Surrogate-model predictions

With surrogate r2SCAN+rVV10, we obtain for a cubic TbHg (100)/tetragonal BaMoO4 (001) stack (remark: this method failed a lab check: work of separation) an ideal work of separation (W_sep) of 1.7 J/m^2.
With surrogate r2SCAN+rVV10, we obtain for a cubic Laves phase NdMg2 (111)/trigonal Ti6O (0001) stack an ideal work of separation (W_sep) of 2.8 J/m^2.
Calculations on Au (001) on top of C54-structured TiSi2 (111) with surrogate r2SCAN+rVV10 (remark: this method has passed no lab check, and failed one on pairs that react) yield a separation work of 2.3 J/m^2.
With surrogate r2SCAN+rVV10, we obtain for a cubic Nb3Ge (111)/rhombohedral BaSnF6 (11-20) stack (remark: this method failed a lab check: work of separation) an ideal work of separation (W_sep) of 1.3 J/m^2.
Calculations on a tetragonal TiAlN2 (001) [rock salt (100)]/face-centered cubic Al (111) stack with surrogate r2SCAN+rVV10 yield an ideal work of separation (W_sep) of 1.8 J/m^2.
Calculations on I41/amd MoB(001) on Pm-3m SrMg(100) with surrogate r2SCAN+rVV10 yield an ideal work of separation (W_sep) of 2.3 J/m^2.
With surrogate r2SCAN+rVV10, we obtain for a rock-salt ThGe (100)/tetragonal SrS2 (112) stack (remark: this method failed a lab check: work of separation) an ideal work of separation (W_sep) of 1.2 J/m^2.
Calculations on a tetragonal PdHg (110)/monoclinic Y2Si2O7 (010) stack with surrogate r2SCAN+rVV10 (remark: this method failed a lab check: work of separation) yield an ideal work of separation (W_sep) of 0.7 J/m^2.
With surrogate r2SCAN+rVV10, we obtain for a tetragonal BaNb4O6 (100)/inverse perovskite Ti3AlN (100) stack an ideal work of separation (W_sep) of 4.3 J/m^2.
With surrogate r2SCAN+rVV10, we obtain for a ReO3-type ScF3 (110)/B1 MgO (100) stack an ideal work of separation (W_sep) of 0.5 J/m^2.
With surrogate r2SCAN+rVV10, we obtain for Tl (0001) on top of TaB (101) (remark: this method has passed no lab check, and failed one on pairs that react) a separation work of 1.8 J/m^2.
With surrogate r2SCAN+rVV10, we obtain for a tetragonal Co2B (101)/tetragonal YSi2 (001) stack an ideal work of separation (W_sep) of 4.3 J/m^2.
With surrogate r2SCAN+rVV10, we obtain for P63/mmc Hf(10-11) on Fm-3m PbSe(110) (remark: this method failed a lab check: work of separation) an ideal work of separation (W_sep) of 2.2 J/m^2.
With surrogate r2SCAN+rVV10, we obtain for a monoclinic MgV2O6 (001)/cubic CeO2 (110) stack an ideal work of separation (W_sep) of 0.7 J/m^2.
Calculations on a cementite-type Cr3C (010)/cubic GaAs (110) stack with surrogate r2SCAN+rVV10 (remark: this method failed a lab check: work of separation) yield an ideal work of separation (W_sep) of 3.2 J/m^2.
Calculations on a D0a Cu3Al (001)/tetragonal BaNb7O9 (001) stack with surrogate r2SCAN+rVV10 yield an ideal work of separation (W_sep) of 1.4 J/m^2.